Machine-learning estimates, not calculations

According to ML-estimated r2SCAN+rVV10, hexagonal MoS<sub>2</sub> (0001) covered by antifluorite Rh<sub>2</sub>P (110) (remark: this method failed a lab check: work of separation) has an ideal work of separation (W<sub>sep</sub>) of 1 J m⁻².
According to ML-estimated r2SCAN+rVV10, P-3m1 Ti2O(0001) on F-43m GaSb(111)A (remark: this method failed a lab check: work of separation) has an ideal work of separation (W<sub>sep</sub>) of 2.7 J m⁻².
According to ML-estimated r2SCAN+rVV10, hexagonal ZrB<sub>2</sub> (0001) covered by α-Ta (110) has an ideal work of separation (W<sub>sep</sub>) of 6.2 J m⁻².
According to ML-estimated r2SCAN+rVV10, Sc-terminated ScB<sub>2</sub> (11−21) covered by Cu (111) (remark: this method has passed no lab check, and failed one on pairs that react) has a separation work of 2.4 J m⁻².
At the ML-estimated r2SCAN+rVV10 level, monoclinic Ni<sub>3</sub>Sn<sub>4</sub> (100) covered by tetragonal Sn (110) shows an ideal work of separation (W<sub>sep</sub>) of 2.5 J m⁻².
At the ML-estimated r2SCAN+rVV10 level, cubic LaTe (100) covered by cubic VH<sub>2</sub> (111) shows an ideal work of separation (W<sub>sep</sub>) of 1.1 J m⁻².
At the ML-estimated r2SCAN+rVV10 level, Pm-3m LaCd(111) on Pnnm CrB4(001) shows an ideal work of separation (W<sub>sep</sub>) of 3 J m⁻².
At the ML-estimated r2SCAN+rVV10 level, hexagonal Mg (10-10) covered by bct In (110) shows an ideal work of separation (W<sub>sep</sub>) of 1.2 J m⁻².